Rough figures, taken from calculations and perturbed at random

approximate HSE06 run on monoclinic HfO2, H_i-H_i pair finished: binding energy of the neutral pair = 4.22 eV